Estimated by a model fitted to DFT

Mo5Ge3(110)/TlAlF4(001) stack / ML-r²SCAN+rVV10 (remark: this method failed a lab check: work of separation) / work of separation: 0.5 J/m2
NbGa3(101)/PdGa(100) stack / ML-r²SCAN+rVV10 / work of separation: 2.6 J/m2
BaNb4O6(001)/TiAl(101) stack / ML-r²SCAN+rVV10 / work of separation: 1.8 J/m2
Fddd TiSi2(111) on Pm-3m TmIn3(110) / ML-r²SCAN+rVV10 / work of separation: 2 J/m2
InTe(111)/Ni3B(010) stack / ML-r²SCAN+rVV10 / work of separation: 2.6 J/m2
ScPt(110)/Si(111) stack / ML-r²SCAN+rVV10 (remark: this method failed a lab check: work of separation) / work of separation: 3.1 J/m2
Pm-3m NiAl(110) on Pnma Sr3GeO(100) / ML-r²SCAN+rVV10 (remark: this method failed a lab check: work of separation) / work of separation: 1.3 J/m2
V3Si(111)/V2AlC(0001) stack / ML-r²SCAN+rVV10 / work of separation: 4.6 J/m2
cubic ZnS(110)/ZrS3(001) stack / ML-r²SCAN+rVV10 / work of separation: 0.3 J/m2
VSi-terminated A15-structured V3Si(001)/Cu(111) interface / ML-r²SCAN+rVV10 (remark: this method has passed no lab check, and failed one on pairs that react) / work of separation: 3.6 J/m2
Cc Ga2Se3(010) on R-3m YOF(0001) / ML-r²SCAN+rVV10 / work of separation: 0.3 J/m2
Cr2AlC(0001)/MgAg(100) stack / ML-r²SCAN+rVV10 / work of separation: 2.9 J/m2
Ta4AlC3(0001)/LuRh2(100) stack / ML-r²SCAN+rVV10 / work of separation: 4.6 J/m2
ZnTe(110)/AgAlS2(101) stack / ML-r²SCAN+rVV10 / work of separation: 0.6 J/m2
Co2Si(100)/β-W(110) stack / ML-r²SCAN+rVV10 / work of separation: 5.9 J/m2
Pmmn Cu3Al(001) on Pnma TcP3(100) / ML-r²SCAN+rVV10 (remark: this method failed a lab check: work of separation) / work of separation: 2.2 J/m2
V(110)/CaI2(0001) stack / ML-r²SCAN+rVV10 (remark: this method failed a lab check: work of separation) / work of separation: 0.3 J/m2
LaZn(110)/NbIr(100) stack / ML-r²SCAN+rVV10 / work of separation: 3.7 J/m2
Ni3Si(110)/TaSe3(001) stack / ML-r²SCAN+rVV10 / work of separation: 2.5 J/m2
hexagonal NbN(10-10)/KF(100) stack / ML-r²SCAN+rVV10 (remark: this method failed a lab check: work of separation) / work of separation: 0.4 J/m2
monoclinic HfZrO4(10-2) [ferroelectric hafnia (210)]/GaPO4(10-10) stack / ML-r²SCAN+rVV10 / work of separation: 1.4 J/m2
P63/mmc Sr(10-11) on Pm-3m RuAl(100) / ML-r²SCAN+rVV10 / work of separation: 2.5 J/m2
Fm-3m Cu(111) on R-3m NaInSe2(10-14) / ML-r²SCAN+rVV10 (remark: this method failed a lab check: work of separation) / work of separation: 1.1 J/m2
I-43m Ca4Al6O13(100) on R3m GeTe(11-20) / ML-r²SCAN+rVV10 / work of separation: 0.5 J/m2